Formula	Symmetry	Theory	Shear modulus [GPa]
NbTlNiMgO<sub>6</sub>	#146	ML-DFT-r2SCAN	69
cobalt iron indium oxide (CoFe<sub>4</sub>In<sub>3</sub>O<sub>12</sub>)	#194	ML-r2SCAN+U	78
K2Mn7Fe4O20(OH)2	Cm	ML-r2SCAN+U	77
CaFeCu	Pnma	ML-DFT-r2SCAN	29.1